# Properties predicted by machine learning for real and hypothetical materials (not first-principles results)

compound  method  remark  interfacial work of separation [J/m2]
Nb(110) on ZnTiO3(0001) (ilmenite structure)  ML-r2SCAN+rVV10  this method failed a lab check  2.0
film of Cu (111) on Mo5Si3 (101) (W5Si3 type)  ML-r2SCAN+rVV10  this method failed a lab check  3.5